ThMnPt4AuSn [Pmmn], (001) surface | ML-RPBE | adsorption energy of OH by RPBE -0.08 eV
Rb3P5O14 [P31m] | ML-r²SCAN | electronic permittivity 2.31